Rough figures, taken from calculations and perturbed at random

{"formula": "GaP", "case": "pair made of a phosphorus monovacancy and a gallium monovacancy", "xc": "approximate HSE06 hybrid DFT", "transition level above valence band (0/-2) [eV]": 0.22}
{"formula": "cubic diamond (C)", "case": "pair made of an interstitial hydrogen atom and an interstitial hydrogen atom", "xc": "approximate HSE06 hybrid DFT", "remark": "at or just beyond a band edge in HSE06", "transition level above valence band (+2/0) [eV]": -0.54}
{"formula": "baddeleyite-type HfO₂", "case": "pair made of hafnium-site tantalum and hafnium-site magnesium", "xc": "approximate HSE06 hybrid DFT", "transition level above valence band (-1/-2) [eV]": 4.86}
{"formula": "zinc-blende GeSi", "sg": "F4̄3m", "case": "pair made of an interstitial hydrogen atom and a silicon monovacancy, atomically ordered alloy", "xc": "approximate HSE06 hybrid DFT", "transition level above valence band (-2/-3) [eV]": 1.24}
{"formula": "diamond cubic Si", "sg": "Fd-3m", "case": "S on Si's site next to Sn on Si's site", "xc": "approximate HSE06 hybrid DFT", "transition level above valence band (+1/0) [eV]": 0.93}
{"formula": "zircon-type HfO₄Si", "case": "pair made of a silicon monovacancy and silicon-site phosphorus", "xc": "approximate HSE06 hybrid DFT", "remark": "P_Si–v_Si(-3) may not be converged; P_Si–v_Si can rearrange into a lower defect", "transition level above valence band (0/-3) [eV]": 3.08}
{"formula": "sapphire (Al₂O₃)", "case": "pair made of aluminum-site yttrium and aluminum-site silicon", "xc": "approximate HSE06 hybrid DFT", "transition level above valence band (+1/-1) [eV]": 7.29}
{"formula": "ZnTe", "sg": "F-43m", "case": "Cl on Te's site next to a vacancy of Te", "xc": "approximate HSE06 hybrid DFT", "remark": "the host may rearrange around Cl_Te–v_Te(+1); the host may rearrange around Cl_Te–v_Te(-1)", "transition level above valence band (+1/-1) [eV]": 1.62}
{"formula": "AlAs", "case": "pair made of arsenic-site oxygen and arsenic-site oxygen", "xc": "approximate HSE06 hybrid DFT", "remark": "the host may rearrange around O_As–O_As(0)", "transition level above valence band (+2/0) [eV]": 0.74}
{"formula": "beta-N₄Si₃", "sg": "P6₃/m", "case": "pair made of a nitrogen monovacancy and silicon-site phosphorus", "xc": "approximate HSE06 hybrid DFT", "remark": "P_Si–v_N can rearrange into a lower defect", "transition level above valence band (0/-3) [eV]": 4.14}
{"formula": "h-BN", "case": "pair made of a nitrogen antisite on the boron site and a nitrogen antisite on the boron site", "xc": "approximate HSE06 hybrid DFT", "remark": "the host may rearrange around N_B–N_B(-1)", "transition level above valence band (0/-1) [eV]": 4.94}
{"formula": "MgO", "case": "pair made of an oxygen monovacancy and magnesium-site titanium", "xc": "approximate HSE06 hybrid DFT", "transition level above valence band (+1/0) [eV]": 4.57}
{"formula": "AlN", "case": "pair made of aluminum-site magnesium and aluminum-site germanium", "xc": "approximate HSE06 hybrid DFT", "transition level above valence band (0/-2) [eV]": 5.64}
{"formula": "wurtzite GaN", "sg": "P63mc", "case": "Be on Ga's site next to Mn on Ga's site", "xc": "approximate HSE06 hybrid DFT", "transition level above valence band (+1/0) [eV]": 1.33}
{"formula": "rutile O₂Sn", "case": "pair made of tin-site zinc and tin-site zinc", "xc": "approximate HSE06 hybrid DFT", "remark": "the host may rearrange around Zn_Sn–Zn_Sn(+2); the host may rearrange around Zn_Sn–Zn_Sn(0)", "transition level above valence band (+2/0) [eV]": -0.21}
{"formula": "4H-SiC", "sg": "P63mc", "case": "As on Si's site next to F on C's site", "xc": "approximate HSE06 hybrid DFT", "remark": "at or just beyond a band edge in HSE06", "transition level above valence band (0/-1) [eV]": 4.15}
{"formula": "HfO₄Zr", "sg": "Pc", "case": "pair made of zirconium-site yttrium and zirconium-site yttrium, atomically ordered alloy", "xc": "approximate HSE06 hybrid DFT", "transition level above valence band (0/-2) [eV]": 1.19}
{"formula": "2H-S₂W", "sg": "P6₃/mmc", "case": "pair made of sulfur-site oxygen and sulfur-site carbon", "xc": "approximate HSE06 hybrid DFT", "remark": "C_S–O_S(0) has its parts in two layers; C_S–O_S(-1) has its parts in two layers", "transition level above valence band (0/-1) [eV]": 0.7}
{"formula": "rhombohedral LaAlO3", "sg": "R-3c", "case": "vacancy of Al next to a vacancy of O", "xc": "approximate HSE06 hybrid DFT", "transition level above valence band (-1/-2) [eV]": 4.31}
{"formula": "α-BeO", "case": "pair made of a beryllium monovacancy and beryllium-site lithium", "xc": "approximate HSE06 hybrid DFT", "remark": "Li_Be–v_Be can rearrange into a lower defect", "transition level above valence band (-1/-2) [eV]": 3.1}
{"formula": "CdTe", "case": "pair made of a tellurium monovacancy and cadmium-site indium", "xc": "approximate HSE06 hybrid DFT", "transition level above valence band (+1/-1) [eV]": 1.1}
{"formula": "wurtzite ZnO", "sg": "P63mc", "case": "N on O's site next to N on O's site", "xc": "approximate HSE06 hybrid DFT", "transition level above valence band (+2/-1) [eV]": 1.44}
{"formula": "rutile GeO₂", "sg": "P4₂/mnm", "case": "oxygen-site nitrogen", "xc": "approximate HSE06 hybrid DFT", "remark": "N_O(+5) can rearrange into a lower defect; N_O(+5) may not be converged; the host may rearrange around N_O(+4); the host may rearrange around N_O(+5)", "transition level above valence band (+5/+4) [eV]": -0.47}
{"formula": "monoclinic O₂Zr", "sg": "P2₁/c", "case": "pair made of zirconium-site yttrium and zirconium-site titanium", "xc": "approximate HSE06 hybrid DFT", "transition level above valence band (0/-1) [eV]": 0.9}
{"formula": "GaInO₄Zn", "sg": "P2/m", "case": "pair made of indium-site tin and oxygen-site nitrogen, atomically ordered alloy", "xc": "approximate HSE06 hybrid DFT", "transition level above valence band (+1/0) [eV]": 0.71}
{"formula": "alpha-quartz O₂Si", "sg": "P3₂21", "case": "pair made of silicon-site germanium and silicon-site aluminum", "xc": "approximate HSE06 hybrid DFT", "transition level above valence band (0/-1) [eV]": 1.31}
{"formula": "α-SnO", "sg": "P4/nmm", "case": "N on O's site next to a vacancy of Sn", "xc": "approximate HSE06 hybrid DFT", "transition level above valence band (-1/-3) [eV]": -0.3}
{"formula": "zircon (O₄SiZr)", "case": "pair made of zirconium-site yttrium and silicon-site aluminum", "xc": "approximate HSE06 hybrid DFT", "remark": "the host may rearrange around Al_Si–Y_Zr(+1)", "transition level above valence band (+1/0) [eV]": 0.24}